| crystal | symmetry | method | maximum squared thickness-shear coupling factor [%] |
|---|---|---|---|
| monoclinic B1 Ca1 Mn1 O5 Sr1 | C2 | ML-r2SCAN+U and HSE06 | 4.2 |
| Na6MgO4 | P63mc | ML-r²SCAN | 1.5 |
| tetragonal calcium nickel vanadium oxide (CaNi2V2O8) | I41cd | ML-r2SCAN+U and HSE06 | 0.9 |
| Al9CoO12(BO3)2 | P1 | ML-r2SCAN+U and HSE06 | 0.7 |
| Li3TeS3Cl | R3m | ML-r²SCAN | 4.4 |
| In2GeTe | I-42d | ML-r2SCAN+rVV10 and r2SCAN | 0.7 |
| tetragonal zinc beryllium selenide (ZnBeSe2) | I-42d | ML-r2SCAN+rVV10 and r2SCAN | 0.1 |
| tetragonal cesium magnesium titanium iodide (Cs4MgTi3I12) | P-42m | ML-r2SCAN+rVV10 and r2SCAN | 0.2 |
| orthorhombic lanthanum lead fluoride (LaPbF7) | Pmm2 | ML-r²SCAN | 3.3 |
| orthorhombic P1 Sb1 Sr2 Zn1 | Cmc21 | ML-r2SCAN+rVV10 and r2SCAN | 1.1 |
| rhombohedral niobium vanadium yttrium oxide (NbV2YO6) | R3 | ML-r2SCAN+U and HSE06 | 4.3 |
| Ba(VO)2(PO4)2 | P1 | ML-r2SCAN+U and HSE06 | 3.9 |
| TaTeI | R3m | ML-r2SCAN+rVV10 and HSE06 | 0.7 |
| Sr2Ag2SSeF2 | P4mm | ML-r²SCAN | 0.1 |
| monoclinic Ag2 Ga2 Se1 Te3 | C2 | ML-r2SCAN+rVV10 and r2SCAN | 0.7 |
| Cd2TeSe | I-42d | ML-r2SCAN+rVV10 and r2SCAN | 1.1 |